Calculated results with some random noise added

rutile SnO2 (P42/mnm), vacancy of O next to a vacancy of O
functional: approximate HSE
remark: v_O–v_O(+4) may not be converged
transition level below conduction band (+4/+2): 2.16 eV

wurtzite BeO (P63mc), Li on Be's site next to Li on Be's site
functional: approximate HSE
transition level below conduction band (-1/-2): 7.5 eV